| Compound | Symmetry | Case | Method | Remark | Result |
|---|---|---|---|---|---|
| Tb2CdTe4 | Fd-3m | - | ML-r2SCAN+rVV10 | - | hole effective mass 0.60 m_0 |
| HfZr3Fe6Al2 | P2/m | - | ML-r2SCAN meta-GGA | - | predicted energy gap 0.00 eV |
| P5Ge4 | I4/m | - | ML-r2SCAN meta-GGA | - | formation enthalpy 0.05 eV per atom |
| Fm-3m Th (100) contact to Fm-3m BaO (100) | - | - | ML-r2SCAN+rVV10 with HSE06 band edges | this method failed a lab check | ΦBn -0.03 eV |
| dipotassium tungstate (K2WO4) | Fd-3m | - | ML-r2SCAN+rVV10 | - | formation enthalpy -2.38 eV per atom |
| americium arsenate (AmAsO4) | I41/a | - | ML-r2SCAN meta-GGA | - | total (electronic + ionic) dielectric constant 14.1 |
| InAl2P3 | Imm2 | H_i defect, at the chemical potential limit most favorable to the defect | ML-r2SCAN with HSE06 band edges | further charges may be stable | formation energy for EF in the middle of the band gap 1.91 eV |
| a-Ge0.06Te0.94 | - | - | ML-r2SCAN+rVV10 | a learned potential made the glass | per-atom formation energy 0.12 eV per atom |
| MoMnTeO6 homobilayer | - | - | ML-r2SCAN+rVV10 | this method failed a lab check | reversible work of separation per unit interface area 0.541 J/m^2 |
| La3AgSiS7 | P63 | Sr_Ag defect | ML-r2SCAN with HSE06 band edges | further charges may be stable | charge-state transition level (0/+1) referenced to the VBM 2.74 eV |
| Mg7Zr9Sc10In8 | Pmmm | - | ML-r2SCAN meta-GGA | - | plasma energy ħω_p 1.84 eV |
| VO(SO4) | Pnma | (101) surface, from the bulk band edges | ML-r2SCAN+U | - | E_vac − E_VBM 7.87 eV |